At the ML-r2SCAN level, SrCuAs2 in R-3m shows a R at the reflectance dip of 25 %.
At the ML-r2SCAN level, V6SnAg in Amm2 shows a predicted fundamental gap including spin–orbit effects of 0.0 eV.
At the ML-r2SCAN+rVV10 level, AuZn5Te8 in C2 shows a bulk modulus −V(∂P/∂V) of 45 GPa.
At the ML-r2SCAN level, Hf7GaC8 in Pmm2 shows a modulus of elasticity of 417 GPa.